Machine-learning estimates, not calculations

The Li-Mg pair (LiAl–MgAl) in rhombohedral perovskite AlLaO3 was studied in estimated HSE06 hybrid DFT, where its binding energy (positive if they attract) (Li_Al(+1) + Mg_Al(0) → Li_Al–Mg_Al(+1)) equals 0.58 eV. Interstitial N next to interstitial Ni in diamond cubic Si (Fd-3m) was studied in ML-predicted HSE06 hybrid DFT, where its binding energy (positive if they attract) (N_i(+1) + Ni_i(0) → N_i–Ni_i(+1)) equals 0.76 eV. The Se-Mn pair (Se_O–Mn_i) in rutile O2Sn was studied in ML-estimated HSE06 hybrid DFT, where its binding energy (positive if they attract) (Se_O(+2) + Mn_i(+4) → Se_O–Mn_i(+6)) equals -1.45 eV. The Ca-H pair (Ca_Zn–H_i) in wurtzite OZn was studied in ML-estimated HSE06 hybrid DFT, where its binding energy (positive if they attract) (Fermi level at the valence band's top) equals 0.23 eV. The Ag-Ga pair (AgGa–GaIn) in CuAu-type In0.5Ga0.5As (chemically ordered alloy) was studied in ML-estimated HSE06 hybrid DFT, where its binding energy (positive if they attract) (Fermi level at the valence band's top) equals 0.13 eV. Within ML-estimated HSE06 hybrid DFT, the Nb-Na pair (Nb_Mg–Na_i) in MgO (Fm-3m, no. 225) is found to have a binding energy (positive if they attract) (Fermi level at the valence band's top) of -1.21 eV. Within ML-HSE06 hybrid DFT, Cu on Zn's site next to interstitial N in ZnTe (F-43m) is found to have a binding energy (positive if they attract) (Cu_Zn(0) + N_i(0) → Cu_Zn–N_i(0)) of 0.53 eV. Within ML-predicted HSE06 hybrid DFT, Ba on Si's site next to interstitial N in α-quartz SiO2 (P3221) is found to have a binding energy (positive if they attract) (Ba_Si(0) + N_i(+1) → Ba_Si–N_i(+1)) of 2.98 eV. The Ca-Fe pair (CaAl–FeAl) in wurtzite AlN (P63mc, no. 186) was studied in ML-predicted HSE06 hybrid DFT, where its binding energy (positive if they attract) (Ca_Al(-1) + Fe_Al(-1) → Ca_Al–Fe_Al(-2)) equals -0.43 eV. C on Y's site next to interstitial Li in cubic Y2O3 (Ia-3) was studied in surrogate HSE06 hybrid DFT, where its binding energy (positive if they attract) (C_Y(-3) + Li_i(+1) → C_Y–Li_i(-2)) equals 2.16 eV. Within surrogate HSE06 hybrid DFT, As on Si's site next to interstitial Li in zinc-blende SiGe (F-43m) (an ordered alloy) is found to have a binding energy (positive if they attract) (Fermi level at the conduction band's bottom) of 0.16 eV. The Li-Y pair (LiHf–YHf) in HfO2 (Pca21, no. 29) was studied in estimated HSE06 hybrid DFT, where its binding energy (positive if they attract) (between neutral defects) equals 1.1 eV. Within estimated HSE06 hybrid DFT, the Cd-K pair (Cd_Ce–K_i) in ceria (CeO2) is found to have a binding energy (positive if they attract) (Cd_Ce(0) + K_i(+1) → Cd_Ce–K_i(+1)) of 0.69 eV. Zr replacing Sc neighboring a vanadium interstitial in cubic O3Sc2 (Ia-3, no. 206) was studied in ML-predicted HSE06 hybrid DFT, where its binding energy (positive if they attract) (Zr_Sc(+1) + vanadium_i(+2) → Zr_Sc–vanadium_i(+3)) equals -0.47 eV. Within ML-estimated HSE06 hybrid DFT, Sn on Al's site next to a vacancy of O in α-Al2O3 (R-3c) is found to have a binding energy (positive if they attract) (Fermi level at the conduction band's bottom) of 2.55 eV. Within surrogate HSE06 hybrid DFT, the In-Cu pair (In_La–Cu_i) in A-La2O3 is found to have a binding energy (positive if they attract) (In_La(0) + Cu_i(+2) → In_La–Cu_i(+2)) of 0.55 eV. Within ML-HSE06 hybrid DFT, the S-Li pair (S_Ge–Li_i) in diamond-cubic Ge (Fd-3m, no. 227) is found to have a binding energy (positive if they attract) (S_Ge(0) + Li_i(+1) + 2 e⁻ → S_Ge–Li_i(-1)) of 0.65 eV. The Mo-Cl pair (Mo_Zr–Cl_i) in baddeleyite (O2Zr) was studied in estimated HSE06 hybrid DFT, where its binding energy (positive if they attract) (Fermi level at the host's own trapped hole's level) equals -0.53 eV. The Al-Cu pair (Al_Ga–Cu_i) in zinc blende AsGa was studied in estimated HSE06 hybrid DFT, where its binding energy (positive if they attract) (between neutral defects) equals 0.07 eV. The B-N pair (BAl–NAs) in zinc blende AlAs was studied in ML-HSE06 hybrid DFT, where its binding energy (positive if they attract) (Fermi level at the conduction band's bottom) equals 0.03 eV. The Na-Y pair (NaB–YB) in BN (F-43m, no. 216) was studied in ML-predicted HSE06 hybrid DFT, where its binding energy (positive if they attract) (Na_B(0) + Y_B(0) → Na_B–Y_B(0)) equals 1.67 eV. B on W's site next to a vacancy of W in 2H-WS2 (P63/mmc) was studied in estimated HSE06 hybrid DFT, where its binding energy (positive if they attract) (Fermi level at the valence band's top) equals 1.3 eV. Within ML-HSE06 hybrid DFT, the B-K pair (B_C–K_i) in diamond (C) is found to have a binding energy (positive if they attract) (B_C(-1) + K_i(+1) → B_C–K_i(0)) of 1.24 eV. Within ML-HSE06 hybrid DFT, interstitial Na next to interstitial Na in rutile TiO2 (P42/mnm) is found to have a binding energy (positive if they attract) (between neutral defects) of 0.01 eV. Within surrogate HSE06 hybrid DFT, the O-Se pair (OS–SeS) in 2H-MoS2 is found to have a binding energy (positive if they attract) (Fermi level at mid-gap) of 0.01 eV. Within surrogate HSE06 hybrid DFT, P on Si's site next to interstitial vanadium (V, which isn't a vacancy) in 4H-SiC (P63mc) is found to have a binding energy (positive if they attract) (P_Si(+1) + vanadium_i(0) → P_Si–vanadium_i(+1)) of 0.45 eV. Within ML-predicted HSE06 hybrid DFT, the I-Zn pair (IO–ZnGa) in beta-Ga2O3 (C2/m, no. 12) is found to have a binding energy (positive if they attract) (I_O(+1) + Zn_Ga(-1) → I_O–Zn_Ga(0)) of 0.94 eV. The Zr-Cl pair (Zr_W–Cl_i) in 2H-Se2W (P63/mmc, no. 194) was studied in ML-estimated HSE06 hybrid DFT, where its binding energy (positive if they attract) (between neutral defects) equals 1.96 eV. Within surrogate HSE06 hybrid DFT, the F-Si pair (FO–SiSr) in tetragonal O3SrTi (I4/mcm, no. 140) is found to have a binding energy (positive if they attract) (F_O(+1) + Si_Sr(+2) → F_O–Si_Sr(+3)) of 0.09 eV. Within surrogate HSE06 hybrid DFT, C on As's site next to Sc on B's site in cubic BAs (F-43m) is found to have a binding energy (positive if they attract) (Fermi level at the valence band's top) of 0.93 eV. Mg on Hf's site next to Si on O's site in HfZrO4 (Pc) (an ordered alloy) was studied in ML-HSE06 hybrid DFT, where its binding energy (positive if they attract) (Mg_Hf(-2) + Si_O(+6) → Mg_Hf–Si_O(+4)) equals 3.77 eV. The C-O pair (C_O–O_i) in bixbyite In2O3 (Ia-3, no. 206) was studied in ML-estimated HSE06 hybrid DFT, where its binding energy (positive if they attract) (C_O(+4) + O_i(0) → C_O–O_i(+4)) equals 3.01 eV.